Estimates, from a fitted model

Each compound, then its ML-estimated atomic volume [Å^3]
BaAlGe3 23.6
LaNb2MgClO7 14.09
tetragonal Ag2CaHfF8 (I-4, no. 82) 13.68
Li3YBr6O18 14.65
NbPd2.7Ni0.3 14.77
monoclinic Na2ZnH8W2O12 (P21/c, no. 14) 10.82
C12.8In3.2H10K3N7S3 15.00
LiIr(SO4)2 11.74